{"formula": "La₆Ge₂Bi₃Te", "sg": "Cmmm", "xc": "ML-r²SCAN+rVV10", "average volume per atom [Å³ per atom]": 33.7}
{"formula": "Ba8Ga2In", "sg": "C2/m", "xc": "ML-r2SCAN", "ρλ product along the best axis [×10⁻¹⁶ Ω m²]": 65.4}